Approximate values: calculated results with some random noise added.

For the InAs0.8125Sb0.1875/AlSb heterojunction grown on GaSb(001), we find the approximate HSE06+SOC hole barrier from InAs0.8125Sb0.1875 into AlSb to be 0.06 eV.
With exchange and correlation described by approximate r2SCAN meta-GGA, the free energy of grain boundary segregation for Y in Au at 900 K is about -0.29 eV.
Q: What is the approximate r2SCAN+rVV10 with HSE06 band edges electron barrier from phosphorene into PtTeSe for 1L-PtTeSe/1L-phosphorene? A: -0.7 eV.
In approximate HSE06 hybrid DFT, the solute segregation energy ΔE_seg referenced to a bulk-like site in Si associated with Mg incorporated on Ge or Si sites at the boundary between the Ge layer and the underlying Si(111) (areal density 1.95 × 10¹⁴ cm⁻²) is -0.9 eV.
The value we adopt for the approximate r2SCAN meta-GGA (2+/0) thermodynamic transition level above the valence band edge of Sb at the Ge position neighboring As at the Ge position in rutile germanium oxide (P42/mnm, #136) is about 2.65 eV.
The entry for P at the S position neighboring C at the S position in 2H-molybdenum(IV) sulfide (remark: C_S–P_S(-2) has its parts in two layers) records the approximate HSE06 hybrid DFT complex binding energy (isolated defects minus complex) for C(S)′ + P(S)′ -> (C(S)-P(S))′′ as about -0.07 eV.
With approximate r2SCAN with HSE06 band edges, the electron barrier height for the Hf2Cu/diamond(111) interface (remark: this method failed its lab check) is about 4.03 eV.
The short answer is that the approximate r2SCAN meta-GGA ΔE_seg (deepest site) for tantalum containing dissolved sodium at 500 kelvin is -0.86 eV.
The approximate r2SCAN meta-GGA E_mig within the (1 0 0) plane for Si(i) diffusion in monoclinic zirconium oxide (P21/c, #14, 4+ charge state) is about 2.35 eV.
We report the approximate r2SCAN meta-GGA three-dimensional migration energy for In(i) diffusion in rhombohedral lanthanum aluminum oxide (R-3c, #167, 3+ charge state) (remark: The lowest form distorts the whole of the smaller supercell, so paths through it had only the larger one's lighter search) as about 1.27 eV.
Result for the Si0.75Ge0.25/Si(110) heterostructure with an interfacial Ge or Si atom replaced by Zn (areal density 0.6 × 10¹⁴ cm⁻²) (remark: the alloy is an ordered stand-in), approximate r2SCAN meta-GGA level, solute segregation energy ΔE_seg referenced to a bulk-like site in Si: -0.16 eV.
Modelling P(i) diffusion in β-trisilicon tetranitride (P63/m, #176, 1+ charge state) with approximate HSE06 hybrid DFT, one finds that the E_m along [0 0 1] is about 0.46 eV.
Using approximate HSE06+SOC, we find that the hole barrier from Al0.75Ga0.25N into Al0.25Ga0.75N for the Al0.75Ga0.25N/Al0.25Ga0.75N heterojunction grown on AlN(0001) (remark: this method failed a lab check: barrier for holes) is about -0.68 eV.
The predicted metastable (4+/3+) thermodynamic transition level below the conduction band edge for an O vacancy defect neighboring S at the O position in monoclinic hafnium dioxide (remark: a level of S_O–v_O may be missing), using approximate HSE06 hybrid DFT, is 3.08 eV.
The approximate r2SCAN+rVV10 with HSE06 band edges functional places the hole barrier from Y2O3 into CdSe for the cubic Y2O3(110)/cubic CdSe(110) interface at about -1.22 eV.
